Output of a DFT surrogate for known or invented materials (not calculations):

crystal & symmetry & functional & result \\
\hline
Sr3SnS4 & I-43m, No. 217 & ML-r²SCAN and r²SCAN+rVV10 & high-frequency dielectric constant 5.86 \\
Y2MgS4 & Fd-3m & ML-r²SCAN & high-frequency dielectric constant 4.95 \\
Dy2MoO5 & P2/m, No. 10 & ML-r²SCAN & high-frequency dielectric constant 5.54 \\
LaAgMgTe3 & P21/m & ML-r²SCAN and r²SCAN+rVV10 & high-frequency dielectric constant 9.3 \\
Ag3VO4 & P-43m, No. 215 & ML-r²SCAN & optical dielectric constant calculated with r2SCAN 4.94 \\
MgBeGeO4 & Pnma, No. 62 & ML-HSE06 & high-frequency dielectric constant 2.97 \\
K2Sc5Bi5B2TeO22 & P21/c, No. 14 & ML-HSE06 & high-frequency dielectric constant 4.10 \\
C7H7N3O & P21/c, No. 14 & ML-HSE06 & high-frequency dielectric constant 2.97 \\
Li2Ni3TiO8 & P212121, No. 19 & ML-HSE06 & high-frequency dielectric constant 5.90 \\
AmO2Cl & Cmcm, No. 63 & ML-HSE06 & high-frequency dielectric constant 4.57 \\
ordered Sc2Mo0.25W0.75N4 & Cm, No. 8 & ML-r²SCAN and HSE06 & high-frequency dielectric constant 7.38 \\
Sb4AsP3Rh4 & P21/c & ML-r²SCAN & high-frequency dielectric constant 23.4 \\
Mg3O2S & Pmm2, No. 25 & ML-r²SCAN & high-frequency dielectric constant 3.52 \\
K2SrLiTaO5 & P-42m, No. 111 & ML-r²SCAN & high-frequency dielectric constant 3.11 \\
NbPO4 & I41md, No. 109 & ML-r²SCAN & high-frequency dielectric constant 5.57 \\
Ag2GeS3 & Cmc21, No. 36 & ML-r²SCAN & high-frequency dielectric constant 7.14 \\
ordered Cd0.5Zn0.5SiP2 & I-4, No. 82 & ML-r²SCAN & high-frequency dielectric constant 9.5 \\
Ba3Ta2VO9 & P-3m1, No. 164 & ML-r²SCAN+U and HSE06 & high-frequency dielectric constant 5.00 \\
MgMnC2O6 & P-1, No. 2 & ML-r²SCAN+U and HSE06 & high-frequency dielectric constant 2.84 \\
Ra2CaCO5 & Ima2, No. 46 & ML-HSE06, on the structure from r²SCAN+U & high-frequency dielectric constant 3.22 \\
Cu3ZnBeO5 & Cm, No. 8 & ML-r²SCAN+U and HSE06 & high-frequency dielectric constant 4.52 \\
Mg2Sb2RuSO12 & P2/c, No. 13 & ML-r²SCAN & high-frequency dielectric constant 4.89 \\
AgMg2AlS4 & I-4, No. 82 & ML-r²SCAN & optical dielectric constant calculated with r2SCAN 4.47 \\
Ag2GaRhO4 & P-3m1, No. 164 & ML-HSE06 & high-frequency dielectric constant 6.10 \\